Estimates only: a machine-learned model predicted what each named method would give, and no value below is a calculation or measurement. Some random noise has been added.

The entry for a Ti interstitial defect paired with Ni incorporated on the Al sublattice (Ti_i–Ni_Al) in zinc-blende aluminum arsenide (F-43m, #216) records the ML-predicted HSE06 hybrid DFT association energy for neutral defects (positive if bound) as 2.1 eV.
The ML-predicted HSE06 hybrid DFT functional places the binding energy for neutral defects (isolated defects minus complex) for Bi on O's site next to interstitial Mo in theta-Al2O3 (C2/m) at about 3.9 eV.
With exchange and correlation described by ML-predicted r2SCAN meta-GGA, the segregation energy for the NiSi₂/Si(110) heterointerface hosting a substitutional Te atom (remark: an idealized interface) is about -1.31 eV.
The entry for C at an interstitial site at the buried interface of Y₂Au-covered Si(110) (remark: an idealized interface) records the ML-predicted r2SCAN meta-GGA segregation energy (energy change on moving the dopant from inside the semiconductor to its most stable interface site) as -2.4 eV.
